Values estimated by a neural network for real and hypothetical materials

| Formula | Space group | System | Functional | Result |
|---|---|---|---|---|
| NbRh2Pt6(100) slab | P-1 | - | ML-RPBE | adsorption energy of atomic nitrogen at the GGA-RPBE level 0.05 eV |
| MgRhN | Pnma | (100) surface | ML-RPBE | adsorption energy of atomic hydrogen at the GGA-RPBE level -0.23 eV |
| Ca2Ga2O5 | Pbca | (100) surface | an ML model of the study of adsorption in HSE06+D4 (starting from r2SCAN's structures) | HSE06+D4 adsorption energy of fluorine 0.25 eV |
| La3Zr3InIr3(0001) slab | P-3m1 | - | ML-r2SCAN | energy of hydrogen adsorption with the regularized-restored SCAN (r²SCAN) functional -0.69 eV |
| Mn2CuNi4Au(111) slab | I4/mmm | - | ML-RPBE | adsorption energy of atomic oxygen at the GGA-RPBE level -0.10 eV |
| Ca4Cu3Pt(015) slab | Amm2 | - | ML-RPBE | adsorption energy of atomic carbon at the GGA-RPBE level 3.08 eV |
| CaLaCuSi2SnB2 | P21/m | (010) surface | ML-RPBE | energy of adsorption of OH (GGA-RPBE) -1.31 eV |
| Zr8C3O2(20-1) slab | C2/m | - | ML-RPBE | adsorption energy of atomic carbon at the GGA-RPBE level 0.75 eV |
| FeSn2(011) slab | Fddd | - | ML-RPBE | adsorption energy of atomic hydrogen at the GGA-RPBE level 0.05 eV |
| La4Ti3Sb8(104) slab | P-4m2 | - | ML-RPBE | adsorption energy of atomic hydrogen at the GGA-RPBE level -0.39 eV |
| Hf8Zr11Zn3Ni6C8(10-11) slab | R-3m | - | ML-BEEF-vdW, on RPBE's structures | BEEF-vdW-computed energy of adsorption for CO -2.59 eV |
| LaNi4Mg8(100) slab | I4/mmm | - | ML-r2SCAN | r2SCAN-calculated adsorption energy E_ads for CO -2.08 eV |
| Ba2IrSi(102) slab | P21/m | - | ML-RPBE | adsorption energy of atomic nitrogen at the GGA-RPBE level -0.56 eV |
| LaInAl | Immm | (100) surface | an ML model of the study of adsorption in HSE06+D4 (starting from r2SCAN's structures) | HSE06-D4 adsorption energy of CO -1.69 eV |
| Mn2Pd3 | I4/mmm | (001) surface | ML-r2SCAN | energy of nitrogen adsorption with the regularized-restored SCAN (r²SCAN) functional 0.71 eV |
| AcCdSbSe(100) slab | Pmmn | - | ML-RPBE | adsorption energy of atomic oxygen at the GGA-RPBE level 0.09 eV |